Surrogate-model predictions

ML-estimated r2SCAN+rVV10 gives P63/mmc NbSe2(0001) on R-3m Ba3V2O8(0001) (remark: this method failed a lab check: work of separation) a work of separation of 0.39 J/m^2.
ML-estimated r2SCAN+rVV10 predicts that the cubic Li(110)/tetragonal Pt$_{2}$Si(112) interface has a work of separation of 2.77 J/m^2.
ML-estimated r2SCAN+rVV10 predicts that the cubic RbI(110)/orthorhombic Ca$_{2}$Ga$_{2}$O$_{5}$(010) interface has a work of separation of 0.57 J/m^2.
ML-estimated r2SCAN+rVV10 gives P-62m Pd2Si(0001) on Cmcm LaRh(001) a work of separation of 2.84 J/m^2.
ML-estimated r2SCAN+rVV10 predicts that the cubic NdCd(100)/tetragonal YSi$_{2}$(001) interface has a work of separation of 2.77 J/m^2.
ML-estimated r2SCAN+rVV10 gives I4/mmm WSi2(101) on R3c LiNbO3(11-20) (remark: this method failed a lab check: work of separation) a work of separation of 1.24 J/m^2.
ML-estimated r2SCAN+rVV10 gives RuAl(110) on CeO2(110) (fluorite structure) (remark: this method failed a lab check: a work of adhesion's change between two substrates) a work of separation of 2 J/m^2.
ML-estimated r2SCAN+rVV10 predicts that the tetragonal NbP(001)/monoclinic ZrTe$_{3}$(001) interface has a work of separation of 2.29 J/m^2.
ML-estimated r2SCAN+rVV10 gives Fd-3m ScNi2(100) on F-43m InSb(110) (remark: this method failed a lab check: work of separation) a work of separation of 2.05 J/m^2.
ML-estimated r2SCAN+rVV10 predicts that P21/c Sr2B2O5(001) on Pm-3m TlBr(110) has a work of separation of 0.82 J/m^2.
ML-estimated r2SCAN+rVV10 predicts that the hexagonal V$_{2}$AlC(10$\bar{1}$0)/cubic Pd$_{16}$S$_{7}$(110) interface has a work of separation of 2.63 J/m^2.
ML-estimated r2SCAN+rVV10 predicts that the cubic Ta(110)/orthorhombic Ba$_{5}$Sb$_{4}$(201) interface (remark: this method failed a lab check: work of separation) has a work of separation of 1.88 J/m^2.
ML-estimated r2SCAN+rVV10 predicts that P6/mmm LaCu2(10-10) on Cmcm Hf3AlN(001) has a work of separation of 3.29 J/m^2.
ML-estimated r2SCAN+rVV10 predicts that the orthorhombic Ru$_{2}$Si(010)/TaN(11$\bar{2}$0) [P$\bar{6}$m2] interface has a work of separation of 4.03 J/m^2.
ML-estimated r2SCAN+rVV10 predicts that the cubic NdCd(100)/tetragonal Hf$_{2}$Si(211) interface has a work of separation of 2.63 J/m^2.
ML-estimated r2SCAN+rVV10 gives the trigonal SiO$_{2}$(10$\bar{1}$0)/orthorhombic InGaN$_{2}$(010) [wurtzite (10-10)] interface a work of separation of 3.05 J/m^2.